compound & symmetry & system & method & median group velocity of heat-carrying phonons [km/s] \\
\hline
silver beryllium tin sulfide Ag$_{2}$BeSnS$_{4}$ & I-4 & evaluated at temperature T = 300 K & ML-r2SCAN+rVV10 & 1.61 \\